Estimated by a model fitted to DFT

crystal, method, remark, W_sep [J m⁻²]
MgB2(10-11) covered by Ag(111), estimated r²SCAN+rVV10, -, 1.81
Fddd TiGe2(010) on Pnnm InS(010), estimated r²SCAN+rVV10, this method failed a lab check: work of separation, 1.41
NdHg(111) covered by Ti3O(0001), estimated r²SCAN+rVV10, -, 3.03
Sr(001) on MoSi2(110) (molybdenum disilicide structure), estimated r²SCAN+rVV10, "this method has passed no lab check, and failed one on pairs that react", 1.5
Co2MnSi(110) covered by YbPd(110), estimated r²SCAN+rVV10, -, 2.73
Ta3S2(010) covered by Ni2Ge(100), estimated r²SCAN+rVV10, -, 1.04
ZrPtGe(001) covered by Co2FeAl(111), estimated r²SCAN+rVV10, -, 4.53
Pt2Si(112) covered by Ca(100), estimated r²SCAN+rVV10, -, 2.95
La2O2S(0001) covered by Bi2Ru2O7(111), estimated r²SCAN+rVV10, this method failed a lab check: work of separation, 1.03
LaOS(201) covered by TiC(100), estimated r²SCAN+rVV10, this method failed a lab check: work of separation, 0.94
P-6m2 LiPd(10-10) on I-42d CuBSe2(101), estimated r²SCAN+rVV10, this method failed a lab check: work of separation, 1.82
MgCN2(01-12) covered by RbHoSe2(10-11), estimated r²SCAN+rVV10, -, 0.3
YAg(110) covered by hexagonal C(0001), estimated r²SCAN+rVV10, -, 0.81
Sc(0001)/zabuyelite-type Li2CO3(001) interface, estimated r²SCAN+rVV10, this method failed a lab check: a work of adhesion's change between two substrates, 0.59
Pm-3m ScPt3(100) on Fm-3m LuS(100), estimated r²SCAN+rVV10, -, 3.82
Nb3Te(110) covered by YAg(110), estimated r²SCAN+rVV10, -, 2.97
cubic CdS(110) covered by Pt6Si5(001), estimated r²SCAN+rVV10, this method failed a lab check: work of separation, 1.06
Ti2GaC(10-10) covered by Ta3B2(100), estimated r²SCAN+rVV10, -, 3.28
orthorhombic CsPbBr3(010) covered by NbP(103), estimated r²SCAN+rVV10, this method failed a lab check: work of separation, 0.68
PtTe2(0001) covered by Pt2B(0001), estimated r²SCAN+rVV10, -, 1.8
ZrSiS(001) covered by Bi2Ir2O7(100), estimated r²SCAN+rVV10, -, 0.87
P6/mmm YCu5(0001) on I4/mmm In(101), estimated r²SCAN+rVV10, -, 2.19
Pm-3n Nb3Pt(110) on I4/mcm Ta5Ge3(110), estimated r²SCAN+rVV10, -, 5.07
Pt2Ge3(201) covered by Ta2Se(001), estimated r²SCAN+rVV10, -, 0.71